crystal  method  density [g/cc]
a-Si-Sc-O (cation ratio Si:Sc = 68:32)  an ML model of a learned potential  2.6
a-GeS3  an ML model of a learned potential  2.3
amorphous selenium-sulfur (21 at.% Se and 79 at.% S)  an ML model of a learned potential  2.4
a-Si-La-Ti-O (cation ratio Si:La:Ti = 53:42:5)  an ML model of a learned potential  4.2